Estimated by a model fitted to DFT

[surrogate HSE06] CaF2 (Fm-3m), Si_F-V_Ca pair (remark: shallow levels aren't counted): -3/-4 ionization level above the VBM = 7.4 eV
[estimated HSE06] low quartz (SiO2), As occupying one O site in the first coordination shell of the O interstitial (remark: shallow levels aren't counted): transition level above valence band (0/-1) = 4.37 eV